Properties predicted by machine learning (not first-principles results):

According to ML-r²SCAN, cubic Ti₄Fe₃Pd₄Sn₄ (P4̄3m) (remark: probably metallic, and in good metals electrons carry most of the heat) has a minimum lattice thermal conductivity of 0.811 W/(m K).

At the ML-r2SCAN+rVV10 level, Cs3UPu2S6 (P21) shows a longitudinal sound speed of 3.31 km/s.

At the ML-r²SCAN level, tetragonal Na₄SrAlSi₄O₁₂Cl (I4̄) shows a hole mass (in the ab plane) of 18.5 m_e.

According to ML-r2SCAN+U, a (110)-oriented surface of orthorhombic Ba₄FeSbO₈ (Cmmm) has an estimated gap at face of 1.70 eV.